Estimated by a model fitted to DFT

Task: estimate the ML-predicted HSE06 result for Be at a site normally held by Si in the first coordination shell of Sr occupying one C site in 4H-SiC.
Answer: fixed-charge binding energy for Be_Si(-1) + Sr_C(+4) → Be_Si–Sr_C(+3) 4.13 eV

Q: What does estimated HSE06 give for an extra, interstitial Cu atom next to an extra, interstitial H atom in monoclinic HfO2 (P21/c)?
A: The stabilization energy of the pair in Cu_i(+1) + H_i(-1) → Cu_i–H_i(0) is 0.84 eV.